Output of a DFT surrogate for known or invented materials (not calculations).

Within ML-r2SCAN+rVV10, monoclinic Br2 Cl4 Fr1 Rb1 Sn1 in C2/m, #12 is found to have an effective mass of holes of 2.95 m_e.
orthorhombic Cd1 Cu1 Se3 Si1 in C2221, #20 (carriers: holes) was studied in ML-HSE06 with spin-orbit coupling where it matters, averaged at 300 K, over all directions, where its direction-averaged hole mass from HSE06 equals 1.00 m_e.
monoclinic Al3 Cs3 In4 S11 Te2 in C2, #5 was studied in ML-r2SCAN+rVV10, where its effective mass of holes equals 4.4 m_e.
cubic Ba10 Ga3 O30 Ru5 Sc2 in Fm-3m, #225 was studied in ML-r2SCAN, where its effective mass of holes equals 4.3 m_e.
SrBi12Sc10HfO36 in P1 was studied in ML-r2SCAN, where its effective mass of holes equals 4.3 m_e.
CaPbV2O8 in C2 was studied in ML-r2SCAN, where its effective mass of holes equals 3.22 m_e.
FrCsThBr6 in Fm-3m was studied in ML-r2SCAN+rVV10, where its effective mass of holes equals 3.3 m_e.
rhombohedral Cl5 Pu1 V1 in R-3m, #166 was studied in ML-r2SCAN+rVV10, where its effective mass of holes equals 18.0 m_e.
orthorhombic Ge2 O5 Sr1 in Pnma, #62 was studied in ML-r2SCAN, where its effective mass of holes equals 6.0 m_e.
Sr2PtO4 in Pbca was studied in ML-r2SCAN, where its effective mass of holes equals 2.56 m_e.
orthorhombic Be1 In2 Te6 Y2 Zn1 in Pnma, #62 was studied in ML-r2SCAN+rVV10, where its effective mass of holes equals 0.45 m_e.
rhombohedral Cd2 I6 Pb1 in R-3, #148 was studied in ML-r2SCAN+rVV10, where its effective mass of holes equals 1.58 m_e.
monoclinic Mn1 Ni2 O4 Zn1 in C2, #5 was studied in ML-r2SCAN, where its effective mass of holes equals 2.89 m_e.
orthorhombic Al1 Nb1 O8 Sr4 in Cmmm, #65 was studied in ML-r2SCAN, where its effective mass of holes equals 1.94 m_e.
Within ML-r2SCAN, ScMoB4 in Pbam is found to have an effective mass of holes of 0.45 m_e.
Within ML-r2SCAN, AsSbO4 in Cm is found to have an effective mass of holes of 1.73 m_e.
Mg7OCl12 in R-3 was studied in ML-r2SCAN, where its effective mass of holes equals 6.1 m_e.
orthorhombic Ag1 F4 K1 Pb1 in Imma, #74 was studied in ML-r2SCAN+rVV10, where its effective mass of holes equals 5.1 m_e.
trigonal F6 Li1 Pb1 Rh1 in P-31c, #163 was studied in ML-r2SCAN, where its effective mass of holes equals 6.1 m_e.
triclinic C16H10N4O8Zn2 in P1, #1 was studied in ML-r2SCAN+rVV10, where its effective mass of holes equals 10.8 m_e.
monoclinic Br3 I1 Nd4 O12 Pb4 in Pm, #6 was studied in ML-r2SCAN+rVV10, where its effective mass of holes equals 1.18 m_e.
Within ML-r2SCAN, Sr3BaSn4O12 in P21 is found to have an effective mass of holes of 3.10 m_e.
Within ML-r2SCAN, tetragonal Bi1 Cr2 Na1 O8 in I-4m2, #119 is found to have an effective mass of holes of 2.32 m_e.
monoclinic O8 Sr4 Yb1 in C2/m, #12 was studied in ML-r2SCAN+U, where its effective mass of holes equals 5.5 m_e.